Properties predicted by machine learning (not simulated directly).

Mg3GaN3 (space group P2/m), (001) surface; ML-r²SCAN; surface energy σ: 0.95 J m⁻²
Nd2Ge2O7 (space group C2/m), (111) surface; ML-r²SCAN; surface energy σ: 1.01 J m⁻²